Machine-learning estimates for materials that may not exist (not calculations).

monoclinic ZrO$_2$(11$\bar{1}$)/Mg$_2$Ge(110) heterostructure, fit 2 by ML-r2SCAN+rVV10 with HSE06 band edges → valence offset (film less substrate) -4.27 eV
hexagonal CdS(10$\bar{1}$0)/CaO$_2$(001) heterostructure, fit 2 by ML-r2SCAN+rVV10 with HSE06 band edges → valence offset (film less substrate) 0.47 eV
SrBi$_2$O$_4$(100)/CuInSe$_2$(110) heterostructure by ML-r2SCAN+rVV10 with HSE06 band edges → valence offset (film less substrate) -1.65 eV
tetragonal BaTiO$_3$(210)/CuBS$_2$(101) heterostructure by ML-r2SCAN+rVV10 with HSE06 band edges → valence offset (film less substrate) -1.94 eV
In$_6$S$_7$(001)/CdTe(111)B heterostructure by ML-r2SCAN+rVV10 with HSE06 band edges → valence offset (film less substrate) 0.06 eV
R-3m NaInS2(10-14) on F-43m CdTe(110) by ML-r2SCAN+rVV10 with HSE06 band edges → valence offset (film less substrate) -1.17 eV
C2/m As2Te3(001) on I4/mmm Bi2O2Se(103) by ML-r2SCAN+rVV10 with HSE06 band edges → valence offset (film less substrate) 0.85 eV
Pnma GdGaO3(100) on P63mc ZnO(11-20) by ML-r2SCAN+rVV10 with HSE06 band edges (remark: 4f levels left out) → valence offset (film less substrate) -0.87 eV
AlP(110)/PdS(001) heterostructure by ML-r2SCAN+rVV10 with HSE06 band edges → valence offset (film less substrate) -0.17 eV
SrF$_2$(111)/tetragonal BaTiO$_3$(100) heterostructure by ML-r2SCAN+rVV10 with HSE06 band edges → valence offset (film less substrate) -2.76 eV
Fm-3m NaF(100) on P4mm BaTiO3(100), fit 3 by ML-r2SCAN+rVV10 with HSE06 band edges → valence offset (film less substrate) -2.53 eV
AuBr(001)/ThOTe(001) heterostructure by ML-r2SCAN+rVV10 with HSE06 band edges → valence offset (film less substrate) -0.42 eV
CuScO$_2$(10$\bar{1}$0)/GaAs(110) heterostructure by ML-r2SCAN+rVV10 with HSE06 band edges → valence offset (film less substrate) -1.24 eV
Fd-3m La2Zr2O7(110) on R-3m CaGa2As2(10-14) by ML-r2SCAN+rVV10 with HSE06 band edges → valence offset (film less substrate) -4.50 eV
InGaSb$_2$(112) [zincblende (110)]/Bi$_2$O$_2$Se(103) heterostructure, fit 2 by ML-r2SCAN+rVV10 with HSE06 band edges → valence offset (film less substrate) 1.42 eV
FeAs$_2$(010)/BaMg$_2$As$_2$(0001) heterostructure by ML-r2SCAN+rVV10 with HSE06 band edges → valence offset (film less substrate) -0.25 eV
orthorhombic BiVO$_4$(010)/SrO(100) heterostructure by ML-r2SCAN+rVV10 with HSE06 band edges → valence offset (film less substrate) -1.41 eV
P42/nmc ZrO2(001) on Pbcn Rh2S3(100) by ML-r2SCAN+rVV10 with HSE06 band edges → valence offset (film less substrate) -3.33 eV
NaLuS$_2$(0001)/cubic CdS(110) heterostructure, fit 2 by ML-r2SCAN+rVV10 with HSE06 band edges → valence offset (film less substrate) 1.49 eV
CaSnF$_6$(01$\bar{1}$2)/ScVO$_4$(110) heterostructure by ML-r2SCAN+rVV10 with HSE06 band edges → valence offset (film less substrate) -2.51 eV
NaHF$_2$(01$\bar{1}$2)/BaSiO$_3$(001) heterostructure by ML-r2SCAN+rVV10 with HSE06 band edges → valence offset (film less substrate) -3.21 eV
F-43m BeTe(110) on I-42m Cu2CdSnTe4(001) by ML-r2SCAN+rVV10 with HSE06 band edges → valence offset (film less substrate) -1.02 eV
KLaO$_2$(10$\bar{1}$4)/rhombohedral GeTe(11$\bar{2}$0) heterostructure by ML-r2SCAN+rVV10 with HSE06 band edges → valence offset (film less substrate) -1.88 eV
Nb$_2$Se$_9$(010)/SrGd$_2$O$_4$(100) heterostructure by ML-r2SCAN+rVV10 with HSE06 band edges (remark: 4f levels left out) → valence offset (film less substrate) 1.06 eV